# Learned estimates of DFT results for known or invented materials

[ML-HSE] Cs3Ho2I9 (P63/mmc): refractive index anisotropy (Δn) = 0.017
[ML-r²SCAN] HoOF (P4/nmm, tetragonal): refractive index anisotropy (Δn) = 0.096
[ML-HSE06, on the structure from r²SCAN+U, of the electrons alone, at long wavelengths] YAlO4 (Fm-3m, cubic): refractive index anisotropy (Δn) = 0.028
[ML-r²SCAN] Y3WO6F3 (P63/m, hexagonal): refractive index anisotropy (Δn) = 0.100
[ML-r²SCAN] SrAlGaBi2O12 (P21/c, monoclinic): refractive index anisotropy (Δn) = 0.154
[ML-r²SCAN and r²SCAN+rVV10] MgCoSbTe (R3m, rhombohedral): refractive index anisotropy (Δn) = 0.275
[ML-r²SCAN and r²SCAN+rVV10] Ga2InAsSe3 (Cm, monoclinic): refractive index anisotropy (Δn) = 0.063
[ML-r²SCAN] SrAl12O19 (P-1, triclinic): refractive index anisotropy (Δn) = 0.016
[ML-r²SCAN] Nd2Sn2O7 (Fd-3m): refractive index anisotropy (Δn) = 0.000
[ML-HSE] Y3NiO7 (P21/m, monoclinic): refractive index anisotropy (Δn) = 0.248
[ML-r²SCAN] Ba7SrSn8F48 (R-3): refractive index anisotropy (Δn) = 0.009
[ML-r²SCAN and r²SCAN+rVV10] K3SnTe3 (C2/m, monoclinic): refractive index anisotropy (Δn) = 0.152